Surrogate-model predictions

## 3C-SiC, mobile interstitial Re [+3]
ML-r2SCAN results
migration barrier: 2.74 eV